1. (11$\bar{2}$0)-oriented Hf$_{9}$W$_{4}$S surface [No. 194]: ML-r²SCAN work function Φ 3.32 eV
2. SrIn$_{6}$Sn$_{2}$ [No. 148]: ML-r²SCAN free-carrier plasma frequency 4.90 eV
3. AgH$_{34}$C$_{22}$N$_{13}$O$_{8}$ [No. 29]: ML-HSE predicted bandgap energy 4.14 eV
4. tetragonal Zr$_{3}$GeO$_{8}$(001) on orthorhombic Ca$_{2}$SnO$_{4}$(101): ML-r²SCAN+rVV10 (remark: this method failed a lab check) interface separation energy 1.51 J m⁻²
5. a-SiO$_{2}$-B$_{2}$O$_{3}$-ZrO$_{2}$ (17.6 mol% B$_{2}$O$_{3}$ and 9.4 mol% ZrO$_{2}$, balance SiO$_{2}$): ML-r²SCAN+rVV10 (remark: a learned potential made the glass) ΔE$_{f}$ -2.90 eV per atom
6. a-Bi$_{44}$Ge$_{39}$Sb$_{17}$: ML-r²SCAN with HSE06's shift (remark: a learned potential made the glass; this method failed a lab check) predicted E$_{g}$ (Tauc) 0.42 eV
7. NiAl(110) on SiO2(110) (rutile structure): ML-r²SCAN+rVV10 with HSE06 band edges barrier height Φ$_{Bn}$ 3.43 eV
8. H-terminated diamond(001) contacted by ErSi: ML-r²SCAN with HSE06 band edges (remark: this method failed a lab check; 4f levels left out) barrier height Φ$_{Bn}$ 3.90 eV